Estimates, from a fitted model

For each compound: ML-estimated bulk modulus K [GPa]; ML-estimated linear thermal expansion coefficient [10⁻⁶/K]; ML-estimated Debye temperature [K]; ML-estimated highest phonon frequency [wavenumbers]
Al2CuTe3O10 = 58 10 362 882
Lu6Fe23 = 120 11 341 299
As0.52P0.48 = 31 11 258 398
As2C6S5I2 (space group P21/c) = 9 24 153 1433
RbMn2Cl9 = 13 30 175 412
YbFe2Bi2 = 55 17 166 222
HgH6C8N6 = 10 29 195 3441
Ni0.9Y0.1 = 160 12 405 299
SrCsAs = 22 23 144 158
Cs2RuBr6 = 12 37 110 240
SrP4N2F16 = 16 27 232 1098
CeTiO4 (space group I4_1/amd) = 180 7.5 463 691
Nb2Ga = 170 8 390 291
BrCo2 = 43 21 219 298
Mg0.7Mn0.3Cr2O4 = 200 5.8 612 686
BeYb1.5Ho0.5Se4 = 62 10 225 404
LaNiSn5 (space group P4/mmm) = 69 15 236 191
NaAs2 = 26 26 223 269
Ni2PdIn = 150 14 284 236
Ta2P3 = 180 8.0 416 454
Sn(V3S4)2 = 90 13 390 412
CsSr2Ca8AlO12 = 100 13 491 596
TbGdO3 = 150 9 400 604
SrNa2SiO4 = 75 15 460 930